The following values are all machine-learning estimates of the named functional's results, rather than calculations or measurements. Some random noise has been added.

Using ML-predicted hybrid DFT (HSE06), we find that the complex binding energy (positive means attraction) for neutral defects for a Cr–Si defect pair (Cr_{i}–Si_{Zn}) in zinc-blende ZnSe is 1.3 eV.
In ML-predicted hybrid DFT (HSE06), the pairwise binding energy associated with monolayer MoSe2 with the C_Se substitutional defect sitting right next to an added tungsten atom on top of the layer (remark: all defects neutral) is 1.2 eV.
With the ML-predicted DFT (r2SCAN) functional, the work of separation (relaxed separated slabs minus the joined interface, per unit area, with the impurity on its preferred side) for the interface between Cu (001) and 4H-type SiC (11-20) containing fluorine at a coverage of 1/2 ML (remark: not checked against measurements) works out to about 1.15 J m-2.
Within ML-predicted DFT (r2SCAN), the best-site segregation energy (interface minus semiconductor interior) for tellurium on a host lattice site at the junction of Ni3Sn4 and Si (100) (remark: an idealized interface) comes to -1.8 eV.
At the ML-predicted DFT (r2SCAN) level, the relaxed adhesion energy (work per area to split the interface, minimized over which surface keeps the impurity) for the Ir (111)/La2O3 (0001) stack with fluorine at a dose of 1.1e15 cm^-2 between the layers (remark: not checked against measurements) is 0.8 J m-2.
The entry for the gold interstitial at the Si (100) face beneath a layer of Ti2N (remark: an idealized interface) records the ML-predicted DFT (r2SCAN) dopant segregation energy (best interface site relative to the semiconductor interior, negative if the interface is preferred) as -2.5 eV.
For the segregation energy per atom (most stable interface position minus a position inside the semiconductor) of an extra molybdenum atom between lattice sites at the Ge (100) face beneath a layer of ZrGe2 (remark: an idealized interface), ML-predicted DFT (r2SCAN) yields about -2.71 eV.
Turning to a layer of Pb (111) on a substrate of baddeleyite-type ZrO2 (-111) with 6.8 atoms/nm² of chlorine sandwiched between them (remark: this method failed a lab check: a work of adhesion's change between two substrates), the ML-predicted r2SCAN+rVV10 relaxed work of separation (cost per unit area of detaching the film, with the impurity on the more favourable face) amounts to 1.0 J m-2.
